Machine-learning estimates for possibly hypothetical materials (not simulated directly):

BaSi/amorphous ZrO2 interface by ML-r2SCAN (remark: a learned potential made the glass) -> unrelaxed work of separation 2.21 J/m²